Properties predicted by machine learning for possibly hypothetical materials (not simulated directly).

Calculations on tetragonal Ir6Rh2Si [P42/m] with ML-r2SCAN yield a resistivity–mean free path product along the best axis of 8.5 ×10⁻¹⁶ Ω m².

With ML-r2SCAN, we obtain for monoclinic Cu2InY2 [C2/m] a resistivity–mean free path product along the best axis of 13.7 ×10⁻¹⁶ Ω m².

Calculations on monoclinic Au3Mg6Te [P21/c] with ML-r2SCAN yield a resistivity–mean free path product along the best axis of 20.0 ×10⁻¹⁶ Ω m².

With ML-r2SCAN, we obtain for orthorhombic As13Co3 [Amm2] a resistivity–mean free path product along the best axis of 33.4 ×10⁻¹⁶ Ω m².

Calculations on MgRh5P2 [Immm] with ML-r2SCAN yield a resistivity–mean free path product along the best axis of 13.0 ×10⁻¹⁶ Ω m².

Calculations on ZrFe3Pd4Pt [Cmmm] with ML-r2SCAN yield a resistivity–mean free path product along the best axis of 12.4 ×10⁻¹⁶ Ω m².

Calculations on Ca2Au3Sn2 [R-3m] with ML-r2SCAN yield a resistivity–mean free path product along the best axis of 21.6 ×10⁻¹⁶ Ω m².

Calculations on CaMgSi [P-6m2] with ML-r2SCAN yield a resistivity–mean free path product along the best axis of 93 ×10⁻¹⁶ Ω m².

Calculations on monoclinic EuIn4SrTe8 [P2/m] with ML-r2SCAN+rVV10 yield a resistivity–mean free path product along the best axis of 345 ×10⁻¹⁶ Ω m².

With ML-r2SCAN, we obtain for hexagonal GaGe3Nb2 [P63/mmc] a resistivity–mean free path product along the best axis of 18.1 ×10⁻¹⁶ Ω m².

With ML-r2SCAN, we obtain for orthorhombic La4RhZn3 [Pmm2] a resistivity–mean free path product along the best axis of 16.2 ×10⁻¹⁶ Ω m².

Calculations on orthorhombic La3MgZn2 [Pmc21] with ML-r2SCAN yield a resistivity–mean free path product along the best axis of 20.6 ×10⁻¹⁶ Ω m².

Calculations on Fe4Ni5Pt [C2/m] with ML-r2SCAN yield a resistivity–mean free path product along the best axis of 8.8 ×10⁻¹⁶ Ω m².

Calculations on orthorhombic Ge4Pd4Y3 [Immm] with ML-r2SCAN yield a resistivity–mean free path product along the best axis of 13.8 ×10⁻¹⁶ Ω m².

Calculations on Sn4PTeSe2 [P-4] with ML-r2SCAN+rVV10 yield a resistivity–mean free path product along the best axis of 22.0 ×10⁻¹⁶ Ω m².

With ML-r2SCAN, we obtain for TaCoB2 [Pnma] a resistivity–mean free path product along the best axis of 21.5 ×10⁻¹⁶ Ω m².

Calculations on tetragonal Fe4Rh3Sc6Tc2 [P4/mbm] with ML-r2SCAN yield a resistivity–mean free path product along the best axis of 17.6 ×10⁻¹⁶ Ω m².

Calculations on MnRhIrAl [P-42m] with ML-r2SCAN yield a resistivity–mean free path product along the best axis of 14.1 ×10⁻¹⁶ Ω m².

Calculations on rhombohedral As20Ba15Ir4Pt6 [R-3] with ML-r2SCAN+rVV10 yield a resistivity–mean free path product along the best axis of 37.7 ×10⁻¹⁶ Ω m².

With ML-r2SCAN, we obtain for tetragonal CaVY2 [P4/mmm] a resistivity–mean free path product along the best axis of 25.5 ×10⁻¹⁶ Ω m².

With ML-r2SCAN, we obtain for trigonal CaSc2Si [P3m1] a resistivity–mean free path product along the best axis of 28.9 ×10⁻¹⁶ Ω m².

With ML-r2SCAN, we obtain for monoclinic Au2Ge4La3 [C2/m] a resistivity–mean free path product along the best axis of 23.1 ×10⁻¹⁶ Ω m².

With ML-r2SCAN, we obtain for monoclinic AlNbRh [P21/m] a resistivity–mean free path product along the best axis of 9.7 ×10⁻¹⁶ Ω m².

Calculations on tetragonal Al2La5Sn [I4/mcm] with ML-r2SCAN yield a resistivity–mean free path product along the best axis of 33.0 ×10⁻¹⁶ Ω m².